# Machine-learning estimates for known or invented materials (not calculations)

formula, symmetry, case, method, remark, result
hexagonal aluminum antimonide, P6_3mc, Sb_i, ML-HSE06, further charges may be stable, (0/+1) charge transition level above the VBM 0.47 eV
film of Pnma Sb2Se3(100) on P6_3/mmc MoSe2(0001), -, -, ML-r²SCAN+rVV10, this method failed a lab check, interface separation energy 0.25 J/m2
orthorhombic Mg2NiTeSe2, Cmc2_1, "interstitial Se diffusion, path: the easiest", ML-HSE06 on a learned potential's paths, -, diffusion barrier 0.57 eV
tetragonal Cs2KNiH6, I4/mmm, -, ML-r²SCAN+U, -, predicted energy gap 0.49 eV
barium in tantalum at 800 K, -, -, ML-r2SCAN, -, free energy change per solute atom on segregation from the bulk to grain boundaries -1.67 eV
IrRhAs, Pnma, -, ML-r2SCAN, -, Drude plasma energy ħΩ_p 3.39 eV
amorphous Ni46Si35Ge19 oxide, -, -, ML-r²SCAN+rVV10, a learned potential made the glass, density ρ 3.72 g cm⁻³
hexagonal In2GaSi3Se3, P6_3mc, "Ga vacancy migration, ion charge: 1, path: the easiest", ML-r²SCAN on a learned potential's paths, -, diffusion barrier 1.33 eV
monoclinic Sr2Hf(OH)8, P2_1/c, -, ML-r2SCAN, -, average electron effective mass 0.54 m₀
monoclinic Cs6Nb2O7, P2_1/c, -, ML-r²SCAN+U, without LO-TO splitting, top zone-centre optical mode 836 1/cm
orthorhombic Rb2PbTe2, Ibam, -, ML-r2SCAN, -, predicted energy gap 1.73 eV
Y6Th3Ge4C5, Amm2, -, ML-r2SCAN, -, intrinsic resistivity at 300 K 104 uOhm cm
amorphous La0.51Hf0.49O1.745, -, -, ML-r²SCAN with HSE06's shift, a learned potential made the glass; this method failed a lab check, predicted Tauc band gap 5.40 eV
orthorhombic potassium hypochromate, Fmm2, -, ML-r²SCAN+U, -, average electron effective mass 11.3 m₀
tetragonal Sc3InSe6, I4_1/amd, -, ML-r²SCAN+rVV10, -, predicted energy gap 0.79 eV
"interface of AlxGa1−xAs (x = 0.9375) with Cd0.25Mg0.75S0.9375Te0.0625, coherently strained to (001)-oriented GaAs", -, -, ML-HSE06+SOC, this method failed a lab check, band offset CBM(Cd0.25Mg0.75S0.9375Te0.0625) − CBM(Al0.9375Ga0.0625As) -0.19 eV